Q: What does ML-DFT-r2SCAN give for tetragonal CdTl$_2$SiTe$_4$ (space group I$\bar{4}$2m, No. 121)?
A: The predicted band gap is 0.83 eV.

Task: estimate the ML-DFT-r2SCAN result for monoclinic Cu$_5$Ga$_6$Ba$_7$ (space group C2/m, No. 12).
Answer: predicted band gap 0.00 eV